Estimates for ideal, clean interfaces

I4/mmm TiAl3(101) on Pm-3m LaPb3(110) / surrogate r²SCAN+rVV10 / work of separation 1.94 J/m²